Surrogate-model predictions for real and hypothetical materials (not simulated directly).

ML-DFT-r2SCAN predicts that Sr3Ti2In4Ga2Si4 (space group P21/m) has a plasma frequency of 2.52 eV. ML-r²SCAN, from the Fermi surface gives the Ni-Al compound Ni5Al6 (space group Immm, #71) a directionally averaged Drude plasma energy of 5.05 eV. ML-DFT-r2SCAN predicts that the Ni-Zn-Hf compound Ni2ZnHf (space group Fm-3m, #225) has a plasma frequency of 5.66 eV. ML-DFT-r2SCAN predicts that the Ta-W compound Ta3W13 (space group Amm2, #38) has a plasma frequency of 6.38 eV.